Approximate values: calculated results with some random noise added.

Based on approximate PBE0, the (1-/2-) defect level above the top of the valence band for a pair made of gallium at the silicon position and aluminum at the silicon position in low quartz (silicon dioxide) is estimated at 4.16 eV.
For the (3-/4-) defect level above the top of the valence band for a vacancy of O next to a vacancy of Zr in HfZrO4 (Pc, an ordered alloy), the approximate PBE0 value is about 5.84 eV.
If approximate HSE is used for scandium at the hafnium position in monoclinic hafnium dioxide (#14), the resulting (0/1-) defect level above the top of the valence band is about 0.11 eV.
Approximate PBE0 puts the (0/1-) defect level above the top of the valence band for a pair made of the oxygen vacancy and silicon at the zirconium position in monoclinic zirconium oxide (#14) at about 5.14 eV.
If approximate r²SCAN is used for a pair made of the silicon vacancy and aluminum at the silicon position in 3C-carborundum (#216) (remark: Al_Si–v_Si(0) can rearrange into a lower defect; Al_Si–v_Si(-1) can rearrange into a lower defect; Al_Si–v_Si can rearrange into a lower defect), the resulting (0/1-) defect level above the top of the valence band is about 0.20 eV.
As for C on Si's site next to Sc on Si's site in 4H-SiC (P63mc), the (0/1-) defect level above the top of the valence band with approximate r²SCAN comes out at 0.8 eV.
